Machine-learning estimates for known or invented materials (not first-principles results).

When a-P49S44Sn7 is calculated with ML-r²SCAN+rVV10 (remark: a learned potential made the glass), the Young's modulus is 20.4 GPa. When Pt2Pb3I10O30 (#15) is calculated with ML-r²SCAN, the electronic permittivity is 4.62. We ran ML-r²SCAN+U on CaLaFeMoO6 (#144) (at 300 kelvin) and found that its isotopically pure lattice thermal conductivity is 2.96 W/(m K). When Nd6PTe5 (#12) is calculated with ML-r²SCAN+rVV10, the bulk modulus is 64 GPa. When a-Te66Ge22Sb6Se6 is calculated with ML-r²SCAN (remark: a learned potential made the glass), the static dielectric constant is 28.5. When the trigonal BaMg2As2(10-11)/rhombohedral Bi2Te3(0001) interface, coincidence cell 2 is calculated with ML-r²SCAN+rVV10 with HSE06 band edges, the valence offset (film less substrate) is 0.87 eV. We ran ML-DD-r²SCANH with spin-orbit coupling on Na2CaPbO4 (#10) and found that its predicted band gap is 3.58 eV. We ran ML-r²SCAN+rVV10 with HSE06 band edges on the ML SnS2/Pb(111) interface (remark: this method failed a lab check) and found that its electron barrier is 0.16 eV. We ran ML-HSE on K4Ge4O6SeS3 (#160) and found that its predicted band gap is 3.75 eV. When Zn dissolved in Ir at 400 K is calculated with ML-r²SCAN, the free energy of segregation to grain boundaries is -0.34 eV. We ran ML-r²SCAN+rVV10 on RbTe2 (#12) and found that its hole mass is 0.46 m_e. When Ru dissolved in Al at 700 K is calculated with ML-r²SCAN, the free energy of segregation to grain boundaries is -0.48 eV. We ran ML-r²SCAN on SiSe3 (P-1) and found that its mean lattice thermal conductivity with one isotope of each element at 300 K by the Boltzmann equation in r2SCAN is 1.35 W/(m K). We ran ML-r²SCAN+rVV10 on a-Si34Sb25Se24Te17 (remark: a learned potential made the glass) and found that its density is 4.40 g/cm³. When Ag3Sb/3C-SiC(110) is calculated with ML-r²SCAN with HSE06 band edges (remark: this method failed a lab check), the electron barrier is 0.60 eV. We ran ML-r²SCAN on CaMoO4 (P1) and found that its energy of formation is -2.69 eV/atom. We ran ML-HSE06 on a learned potential's paths on Mg vacancy diffusion in LiMg2CoFeS5 (#1) (ion charge: 2, path: the easiest) and found that its migration barrier is 0.74 eV. When the (210) facet of Sr2SnF8 (#7) (from the bulk band edges) is calculated with ML-r²SCAN, the ionization energy is 9.20 eV. When a dilute solid solution of silver in fcc Ru is calculated with ML-r²SCAN, the heat of solution from its element is 1.78 eV. We ran ML-r²SCAN+rVV10 on AuTaSn2 (#121) (remark: without LO-TO splitting) and found that its top optical phonon is 191 cm-1. We ran ML-HSE on KN7Cl8F20 (Cmcm) and found that its predicted band gap is 3.19 eV. We ran ML-DD-r²SCANH with spin-orbit coupling on PbSm2ZrO7 (#91) (remark: 4f levels left out) and found that its predicted band gap is 4.08 eV. When Sr3YNi2O8 (#38) is calculated with ML-r²SCAN+U, the plasma frequency is 2.28 eV. When the (013) facet of HfFeAl (#74) is calculated with ML-r²SCAN, the work function is 4.06 eV.